{"formula": "CaY6ThCON6 (100) surface", "sg": "P4/mmm", "xc": "ML-r2SCAN+rVV10", "mean tensile surface stress (τ_11 + τ_22)/2 [N/m]": 2.06}